Estimates, from a fitted model

# ML-estimated highest Raman-active frequency [cm⁻¹]; ML-estimated melting point [K]; ML-estimated bulk modulus [GPa]; ML-estimated heat of formation [eV/at.]
K2NaY0.99Cr0.01Cl6 | 290, 965, 20, -2.41
SrZr₆O₁₃ | 769, 2371, 180, -3.78
BFe₀.₉₂Al₀.₀₈O₃ | 1277, 1436, 180, -2.24
Zr₀.₄Lu₀.₆ | 149, 1625, 59, -0.11
AlP₀.₉₁Sb₀.₀₉ | 456, 2043, 90, -0.73
CeSi₂Te | 387, 1675, 66, -0.84
Sr₃Nb₂ZnO₉ | 823, 1968, 150, -3.04
In₄Tl₃AsO₉ | 709, 1273, 78, -1.49